Properties predicted by machine learning (not first-principles results).

[ML-r²SCAN] tetragonal Ti2AgAl5 intermetallic (P4/mmm): imaginary dielectric function ε2 (interband only) at 2 eV = 21.0
[ML-r²SCAN] orthorhombic Y2Rh2Cu intermetallic (Immm): reflectivity at 450 nm = 49.2 %
[ML-r²SCAN] CaFe2O4-type BaLa2O4, evaluated at temperature T = 300 K: lattice contribution to the thermal conductivity = 1.99 W/(m·K)
[ML-r2SCAN with HSE06's shift] La2O3-Nb2O5-HfO2 glass (molar ratio 51.4:28.8:19.8) (remark: a learned potential made the glass; this method failed a lab check): n at 633 nm = 2.096
[ML-r²SCAN] orthorhombic scandium gold sulfide ScAuS3 (Pna21): atomization energy per atom = 4.37 eV/atom
[ML-r2SCAN+rVV10] P4/mmm FePt(100) on R-3m Bi2Te2S(0001): interface dipole = 0.13 eV
[ML-r²SCAN] rhombohedral tin palladium antimonide Sn16PdSb16 (R3m): ρ_calc = 6.08 g/cc
[ML-r²SCAN] tetragonal Y3Ru2Ir intermetallic (P4/mmm): solar-weighted absorptance of an optically thick sample = 39.5 %
[ML-r²SCAN] orthorhombic lithium samarium molybdenum oxide LiSmMo2O8 (P212121), evaluated at temperature T = 300 K: lattice thermal conductivity κl in the c direction = 1.23 W/(m·K)
[ML-r2SCAN+rVV10 and r2SCAN] monoclinic Mo3Te2Se4 (Cm): largest longitudinal piezoelectric charge coefficient = 2.9 pC/N
[ML-r²SCAN] Zr5Sn2P2 (Cmce): optical absorption per unit volume of a small spherical particle in water between 400 and 700 nm = 14.8 μm²/μm³
[ML-r²SCAN] Ti5O (P-62m): imaginary dielectric function ε2 (interband only) at 1 eV = 36.6
[ML-r²SCAN] Zn2Si2SbP3 (C2), at 300 K: phonon thermal conductivity κph in grains of size 100 nm = 6.0 W/(m·K)
[ML-r²SCAN] YAu2ZnGa (I-4m2): root mean square (RMS) electron velocity on the Fermi surface = 7.9 ×10⁵ m/s
[ML-r²SCAN] orthorhombic LaMg6NbZnIn8 (Pmm2): electrical resistivity times electron mean free path (ρ·λ) for transport along the best axis = 16.7 ×10⁻¹⁶ Ω m²
[ML-HSE06] monoclinic cesium scandium mercury sulfide Cs4Sc6Hg5S16 (P21/m): estimated minimum direct band gap with spin-orbit coupling = 2.61 eV